However they are worded, all statements below give machine-learned estimates of the named method's results, not calculations or measurements. Some random noise has been added.

Result for the interface between CuAu(101) and Co2Si-type Ni2Si(210) containing H impurities at 6.4e14 cm⁻² (remark: not checked against measurements), ML-predicted r2SCAN level, relaxed separation energy per unit area: 1.67 J/m².
For the best-site segregation energy (interface minus semiconductor interior) for amorphous Hf2La2O7 on Si(001) with H at an interstitial site at the interface (remark: an idealized interface; a learned potential made the glass), the ML-predicted r2SCAN value is -1.09 eV.
The ML-predicted HSE06 neutral-state binding energy for a complex of the Au_i defect and a single Ti interstitial at nearest-neighbour separation in bulk 2H-WSe2 is about 1.1 eV.
The ML-predicted r2SCAN+rVV10 value of the relaxed separation work (lower of the values for leaving the impurity on the film or on the substrate) for Co(0001) on ScPO4(100) (zircon structure) with 1.2e15 F atoms per square centimetre where the two meet (remark: this method failed a lab check: a work of adhesion's change between two substrates) is about 0.2 J/m².
Evaluating the minimum segregation energy (interface minus semiconductor interior, at the most favourable site) for TiAl on Si(111) with interstitial Mo at the interface (remark: an idealized interface) with ML-predicted r2SCAN gives -2.8 eV.
Modelling the Mn_i defect and Y substituting for Ga on neighbouring sites in β-Ga2O3 (remark: all defects neutral) with ML-predicted HSE06, one finds that the defect-pair binding energy is about 0.6 eV.
Density functional theory with ML-predicted HSE06 puts the binding energy (neutral pair relative to its separate neutral parts, positive if bound) for a pair of adjacent defects in monolayer MoTe2 comprising an extra Li atom on the monolayer and Be occupying one Te site at 0.9 eV.
Here the segregation energy (energy change on moving the dopant from inside the semiconductor to its most stable interface site) for interstitial O at the boundary between Ge(111) and a film of TiAl (remark: an idealized interface) is given by ML-predicted r2SCAN as -2.34 eV.
The table lists the ML-predicted HSE06 neutral-interstitial binding energy for a single Cu interstitial bound to a vacant site bordered by two Al in substitutional positions in Si as about 2.3 eV.
The value we adopt for the ML-predicted r2SCAN+rVV10 relaxed work of separation (impurity left on the energetically preferred surface) of a layer of TiN(001) on a substrate of zinc blende-type SiC(110) with 8.4 atoms/nm² of H sandwiched between them (remark: this method failed its lab check) is 0.89 J/m2.
The pair dissociation energy (energy needed to split the neutral pair into isolated neutral defects) for a vacancy on the Si sublattice paired with N on the Ge sublattice at nearest-neighbour distance in SiGe (F-43m), according to ML-predicted HSE06, is 1.87 eV.
ML-predicted r2SCAN | an interface between LaOs2 (relaxed from COD 1537874) and Si(111) containing S on the Si sublattice (remark: an idealized interface) | dopant segregation energy (best interface site relative to the semiconductor interior, negative if the interface is preferred) | about -2.74 eV
Going by ML-predicted r2SCAN, the segregation energy for interstitial Na at the boundary between Ge(110) and a film of PtSi (remark: an idealized interface) should be -1.01 eV.
The predicted minimum segregation energy (interface minus semiconductor interior, at the most favourable site) for interstitial Cr at an interface site in the Zr/Si(111) stack (remark: an idealized interface), using ML-predicted r2SCAN, is -2.67 eV.
